Estimates for ideal, clean interfaces

With surrogate r2SCAN+rVV10, we obtain for P6/mmm SrPd5(0001) on Pm-3m VRh3(111) a work of separation per unit area of 4.17 J m⁻². Calculations on a gadolinium niobate (22-1)/cadmium fluoride (111) junction with surrogate r2SCAN+rVV10 yield a work of separation per unit area of 1.66 J m⁻². Calculations on R-3m KPrTe2(10-14) on Fm-3m PbS(100) with surrogate r2SCAN+rVV10 yield a work of separation per unit area of 0.45 J m⁻². Calculations on P63/mcm Ti5Si3(10-10) on Fm-3m Cs2TeBr6(100) with surrogate r2SCAN+rVV10 (remark: this method failed a lab check: work of separation) yield a work of separation per unit area of 0.72 J m⁻². With surrogate r2SCAN+rVV10, we obtain for a TbHg (111)/Ti2AlC (0001) junction a work of separation per unit area of 3.03 J m⁻². With surrogate r2SCAN+rVV10, we obtain for a Pt3Si (10-1)/tin (100) junction a work of separation per unit area of 2.19 J m⁻². Calculations on a zirconium carbide (100)/barium hydride iodide (001) junction with surrogate r2SCAN+rVV10 (remark: this method failed a lab check: work of separation) yield a work of separation per unit area of 0.36 J m⁻². Calculations on Pb(001) on TiN(001) (rock salt structure) with surrogate r2SCAN+rVV10 (remark: this method has passed no lab check, and failed one on pairs that react) yield an interface separation energy of 0.8 J m⁻². Calculations on a SmRh (100)/SrNbO3 (101) junction with surrogate r2SCAN+rVV10 yield a work of separation per unit area of 3.09 J m⁻². Calculations on F-43m BN(110) on P21/m HfSe3(10-1) with surrogate r2SCAN+rVV10 yield a work of separation per unit area of 0.44 J m⁻². Calculations on Fm-3m ZrB12(110) on P6/mmm TaB2(10-11) with surrogate r2SCAN+rVV10 yield a work of separation per unit area of 3.09 J m⁻². With surrogate r2SCAN+rVV10, we obtain for a titanium monoxide (20-1)/strontium hafnate (010) junction (remark: this method failed a lab check: work of separation) a work of separation per unit area of 2.28 J m⁻². With surrogate r2SCAN+rVV10, we obtain for a monoclinic hafnium oxide (10-1)/ScAlCO (01-12) junction a work of separation per unit area of 1.59 J m⁻². With surrogate r2SCAN+rVV10, we obtain for a titanium aluminide (101)/rhombohedral germanium telluride (11-20) junction (remark: this method failed a lab check: work of separation) a work of separation per unit area of 1.73 J m⁻². With surrogate r2SCAN+rVV10, we obtain for a Li2PdO2 (011)/KErTe2 (10-14) junction a work of separation per unit area of 0.74 J m⁻². Calculations on a Hf3Ge (100)/zirconium trisulfide (001) junction with surrogate r2SCAN+rVV10 (remark: this method failed a lab check: work of separation) yield a work of separation per unit area of 2.61 J m⁻².